Surrogate-model predictions

body-centered cubic W(111) grown on Co2MnSi(110) was studied in surrogate r²SCAN+rVV10, where its work per unit area to separate the interface into two free surfaces equals 4.41 J/m^2.
Within surrogate r²SCAN+rVV10, LuIr2(111) grown on WSe2(0001) (remark: this method failed a lab check: work of separation) is found to have a work per unit area to separate the interface into two free surfaces of 0.99 J/m^2.
Pbcn FeAl3Si2(100) on Cmcm DyCl3(001) was studied in surrogate r²SCAN+rVV10 (remark: this method failed a lab check: work of separation), where its work per unit area to separate the interface into two free surfaces equals 0.42 J/m^2.
TaO2(101) grown on GdScO3(110) was studied in surrogate r²SCAN+rVV10 (remark: this method failed a lab check: work of separation), where its work per unit area to separate the interface into two free surfaces equals 2.58 J/m^2.
Within surrogate r²SCAN+rVV10, Pnma Ir2Si(001) on P-3m1 MgBe2N2(0001) (remark: this method failed a lab check: work of separation) is found to have a work per unit area to separate the interface into two free surfaces of 1.54 J/m^2.
Cd(0001) on BaO(110) was studied in surrogate r²SCAN+rVV10 (remark: this method failed a lab check: a work of adhesion's change between two substrates), where its reversible work per unit area to separate the interface into two free surfaces equals 0.88 J/m^2.
P-3m1 TiSe2(0001) on R-3m Ba3P2O8(0001) was studied in surrogate r²SCAN+rVV10 (remark: this method failed a lab check: work of separation), where its work per unit area to separate the interface into two free surfaces equals 0.3 J/m^2.
Pm-3m NdZn(100) on Fm-3m NdTe(100) was studied in surrogate r²SCAN+rVV10, where its work per unit area to separate the interface into two free surfaces equals 1.42 J/m^2.